Surrogate-model predictions

| Compound | Functional | Remark | Work of separation W_sep [J/m²] |
|---|---|---|---|
| orthorhombic Ru2Si(100) covered by CsCl-type TmTl(110) | estimated r2SCAN+rVV10 | - | 3.65 |
| monoclinic Ga2O3(100) covered by NaCl-type ThGe(100) | estimated r2SCAN+rVV10 | this method failed a lab check: work of separation | 0.86 |
| cubic InSb(110) covered by C15 HfMo2(110) | estimated r2SCAN+rVV10 | this method failed a lab check: work of separation | 2.62 |
| cubic CaSe(100) covered by orthorhombic AuSn4(010) | estimated r2SCAN+rVV10 | this method failed a lab check: work of separation | 0.48 |
| cubic Fe(100) covered by bcc V(111) | estimated r2SCAN+rVV10 | - | 5.39 |
| CsCl-type SmRh(100) covered by orthorhombic Ti3B4(001) | estimated r2SCAN+rVV10 | - | 4.23 |
| orthorhombic TiSi(210) covered by hexagonal La(0001) | estimated r2SCAN+rVV10 | - | 2.34 |
| tetragonal Ta2Ni(110) covered by hexagonal TaS2(0001) | estimated r2SCAN+rVV10 | - | 3.07 |
| Fd-3m YRh2(110) on R-3m Y2C(10-14) | estimated r2SCAN+rVV10 | - | 3.27 |
| Fd-3m Bi2Ir2O7(111) on Fm-3m InTe(111) | estimated r2SCAN+rVV10 | - | 1.51 |
| cubic BeSe(110) covered by tetragonal TiAl(110) | estimated r2SCAN+rVV10 | this method failed a lab check: work of separation | 0.93 |
| β-W(110) covered by fcc Pt(110) | estimated r2SCAN+rVV10 | - | 6.01 |
| antiperovskite Ti3InN(110) covered by tetragonal TiAl(110) | estimated r2SCAN+rVV10 | - | 3.23 |
| cubic BeS(110) covered by fcc Rh(111) | estimated r2SCAN+rVV10 | this method failed a lab check: work of separation | 1.61 |
| rhombohedral UO2F2(0001) covered by rhombohedral InSe(0001) | estimated r2SCAN+rVV10 | - | 0.23 |
| tetragonal Cu2HgSiTe4(001) covered by tetragonal MoSi2(001) | estimated r2SCAN+rVV10 | this method failed a lab check: work of separation | 1.16 |
| rhombohedral ZnSnF6(01-12) covered by β′-TaRu(111) | estimated r2SCAN+rVV10 | this method failed a lab check: work of separation | 2.65 |
| hexagonal LaSeF(10-10) covered by spinel ZnCr2O4(100) | estimated r2SCAN+rVV10 | - | 1.51 |
| rhombohedral NaTmS2(0001) covered by rhombohedral TlBiS2(0001) | estimated r2SCAN+rVV10 | - | 0.92 |
| cubic TmMg(100) covered by hexagonal AuSn(0001) | estimated r2SCAN+rVV10 | - | 3.44 |
| VSi2(0001) covered by Ni(111) | estimated r2SCAN+rVV10 | this method has passed no lab check, and failed one on pairs that react | 4.71 |
| orthorhombic RuAs2(010) covered by tetragonal NbAs(101) | estimated r2SCAN+rVV10 | this method failed a lab check: work of separation | 1.95 |
| cubic PbS(111) covered by cubic PrN(100) | estimated r2SCAN+rVV10 | - | 0.44 |
| I4/mcm RbN3(100) on P21/c Ba2TiO4(001) | estimated r2SCAN+rVV10 | - | 0.57 |
| tetragonal Bi2O2Se(101) covered by hexagonal WC(10-11) | estimated r2SCAN+rVV10 | this method failed a lab check: work of separation | 2.1 |
| tetragonal SnO2(101) covered by C15 MgCu2(111) | estimated r2SCAN+rVV10 | this method failed a lab check: work of separation | 2.79 |
| P6/mmm ScB2(11-20) on Cmcm InPO4(011) | estimated r2SCAN+rVV10 | this method failed a lab check: work of separation | 1.86 |
| NaTl-type LiGa(111) covered by tetragonal Ni3P(110) | estimated r2SCAN+rVV10 | - | 1.85 |
| rhombohedral Bi2Te3(0001) covered by hexagonal ScB2(10-11) | estimated r2SCAN+rVV10 | this method failed a lab check: work of separation | 0.91 |
| P-3m1 PtSe2(0001) on Fm-3m Ir(100) | estimated r2SCAN+rVV10 | - | 2.02 |
| Pm-3m ThRh3(100) on Fm-3m ScN(100) | estimated r2SCAN+rVV10 | this method failed a lab check: work of separation | 2.63 |
| β′-TaRu(101) covered by tetragonal Ti5Te4(110) | estimated r2SCAN+rVV10 | - | 2 |